Estimated by a model fitted to DFT

BaHfN$_{2}$(001) [P4/nmm]/aluminum arsenide (110) [F$\bar{4}$3m] stack by ML-estimated r²SCAN+rVV10 -> work of separation 0.58 J/m²
Pm-3m RuAl(110) on P63/mmc SrAgP(10-14) by ML-estimated r²SCAN+rVV10 (remark: this method failed a lab check: work of separation) -> work of separation 2.17 J/m²
cadmium telluride (110) [F$\bar{4}$3m]/Ag$_{2}$BaSnS$_{4}$(001) [I222] stack by ML-estimated r²SCAN+rVV10 -> work of separation 0.34 J/m²
Pm-3m Ba3SnO(111) on Im-3m Mo(110) by ML-estimated r²SCAN+rVV10 -> work of separation 2.15 J/m²
titanium nitride (001) deposited on dimolybdenum nitride (101) by ML-estimated r²SCAN+rVV10 (remark: this method has passed no lab check, and failed one on pairs that react) -> work of separation 2.84 J/m²
Nb$_{3}$Pt(100) [Pm$\bar{3}$n]/Hf$_{2}$Ge(101) [I4/mcm] stack by ML-estimated r²SCAN+rVV10 -> work of separation 4.11 J/m²
yttrium disilicide (10$\bar{1}$1) [P6/mmm]/dimolybdenum carbide (010) [Pbcn] stack by ML-estimated r²SCAN+rVV10 -> work of separation 3.41 J/m²
I4/mmm MoSi2(101) on Pnma LaAsTe(101) by ML-estimated r²SCAN+rVV10 (remark: this method failed a lab check: work of separation) -> work of separation 0.98 J/m²
FeNi$_{3}$(100) [Pm$\bar{3}$m]/magnesium bismuthate (100) [P4$_{2}$/mnm] stack by ML-estimated r²SCAN+rVV10 (remark: this method failed a lab check: work of separation) -> work of separation 3.97 J/m²
dihafnium sulfide (0001) [P6$_{3}$/mmc]/yttrium disilicide (10$\bar{1}$0) [P6/mmm] stack by ML-estimated r²SCAN+rVV10 -> work of separation 3.63 J/m²
iron(100) [Im$\bar{3}$m]/nickel monosilicide (011) [Pnma] stack by ML-estimated r²SCAN+rVV10 -> work of separation 3.63 J/m²
terbium arsenide (100) [Fm$\bar{3}$m]/barium bromide (001) [Pnma] stack by ML-estimated r²SCAN+rVV10 (remark: this method failed a lab check: work of separation) -> work of separation 0.48 J/m²
Fm-3m TiC(100) on Pm-3m Mg3NF3(100) by ML-estimated r²SCAN+rVV10 (remark: this method failed a lab check: work of separation) -> work of separation 2.22 J/m²
titanium aluminide (110) [P4/mmm]/scandium trialuminide (100) [Pm$\bar{3}$m] stack by ML-estimated r²SCAN+rVV10 -> work of separation 3.93 J/m²
Nb$_{4}$AlC$_{3}$(0001) [P6$_{3}$/mmc]/cesium(110) [Im$\bar{3}$m] stack by ML-estimated r²SCAN+rVV10 -> work of separation 0.87 J/m²
Pnma SrZrO3(101) on Fd-3m ZnAl2O4(100) by ML-estimated r²SCAN+rVV10 -> work of separation 2.38 J/m²
LiZn(111) [Fd$\bar{3}$m]/lithium oxide (111) [Fm$\bar{3}$m] stack by ML-estimated r²SCAN+rVV10 (remark: this method failed a lab check: work of separation) -> work of separation 0.59 J/m²
titanium(10$\bar{1}$1) [P6$_{3}$/mmc]/Zr$_{3}$Si(100) [P4$_{2}$/n] stack by ML-estimated r²SCAN+rVV10 -> work of separation 3.83 J/m²
silica(01$\bar{1}$1) [P3$_{2}$21]/rubidium hexachloroplatinate (100) [Fm$\bar{3}$m] stack by ML-estimated r²SCAN+rVV10 -> work of separation 0.2 J/m²
Fm-3m CoSi2(111) on Fm-3m NbC(100) by ML-estimated r²SCAN+rVV10 -> work of separation 2.28 J/m²
palladium(111) deposited on calcium tungstate (001) by ML-estimated r²SCAN+rVV10 (remark: this method failed a lab check: a work of adhesion's change between two substrates) -> work of separation 0.7 J/m²
Nb$_{3}$Au(100) [Pm$\bar{3}$n]/gallium(001) [Cmce] stack by ML-estimated r²SCAN+rVV10 -> work of separation 3.52 J/m²
lithium niobate (11$\bar{2}$0) [R3c]/tin diselenide (0001) [P$\bar{3}$m1] stack by ML-estimated r²SCAN+rVV10 -> work of separation 0.23 J/m²
Pm-3m AuZn(100) on P63/mcm Ti5Si3(10-10) by ML-estimated r²SCAN+rVV10 -> work of separation 3.52 J/m²